Machine-learning estimates, not calculations

Calculations on P-6m2 TaN(11-20) on P4/mbm Mo3B2(100) with ML-predicted r2SCAN+rVV10 yield a work of separation W_sep of 4 J m⁻². Calculations on tetragonal Zr3Te (100) on cubic VFeSb (100) with ML-predicted r2SCAN+rVV10 (remark: this method failed a lab check: work of separation) yield a work of separation W_sep of 3 J m⁻². Calculations on cubic LaCd (110) on monoclinic Ta2O5 (100) with ML-predicted r2SCAN+rVV10 (remark: this method failed a lab check: work of separation) yield a work of separation W_sep of 1.4 J m⁻². Calculations on orthorhombic Ti3B4 (001) on cubic ZrRh3 (100) with ML-predicted r2SCAN+rVV10 yield a work of separation W_sep of 5.1 J m⁻². With ML-predicted r2SCAN+rVV10, we obtain for cubic Mo3Si (100) on tetragonal HfSiS (001) a work of separation W_sep of 1.9 J m⁻². With ML-predicted r2SCAN+rVV10, we obtain for tetragonal TiGa3 (112) on orthorhombic NiGe (001) a work of separation W_sep of 2.4 J m⁻². With ML-predicted r2SCAN+rVV10, we obtain for P6/mmm CoSn(20-21) on Fm-3m Cu(111) a work of separation W_sep of 2.6 J m⁻². Calculations on monoclinic GdNbO4 (010) on orthorhombic YF3 (101) with ML-predicted r2SCAN+rVV10 yield a work of separation W_sep of 0.9 J m⁻². With ML-predicted r2SCAN+rVV10, we obtain for cubic NdZn (111) on cubic InSb (111)B (remark: this method failed a lab check: work of separation) a work of separation W_sep of 2 J m⁻². Calculations on Fd-3m ZrMo2(111) on Fm-3m Rh(100) with ML-predicted r2SCAN+rVV10 yield a work of separation W_sep of 6 J m⁻². Calculations on tetragonal Fe2B (001) on orthorhombic ZrSi (010) with ML-predicted r2SCAN+rVV10 yield a work of separation W_sep of 4.5 J m⁻². With ML-predicted r2SCAN+rVV10, we obtain for orthorhombic FeP2 (101) on cubic SrTiO3 (100) a work of separation W_sep of 1.8 J m⁻². Calculations on cubic LiTl (100) on hexagonal WC (11-20) with ML-predicted r2SCAN+rVV10 yield a work of separation W_sep of 2.5 J m⁻². With ML-predicted r2SCAN+rVV10, we obtain for cubic YMg (110) on hexagonal Mg (0001) a work of separation W_sep of 1.6 J m⁻². Calculations on cubic Fe (110) on hexagonal YSi2 (10-10) with ML-predicted r2SCAN+rVV10 yield a work of separation W_sep of 3.4 J m⁻². Calculations on Ga (010) on Ti-terminated TiB2 (0001) (aluminium diboride structure) with ML-predicted r2SCAN+rVV10 (remark: this method has passed no lab check, and failed one on pairs that react) yield a work of separation W_sep of 4 J m⁻².